Surrogate-model predictions

We ran ML-r2SCAN+rVV10 on strontium (0001)/AgScSe$_2$ (10$\bar{1}$0) (remark: this method failed a lab check: work of separation) and found that its interfacial work of separation is 1.55 J/m^2.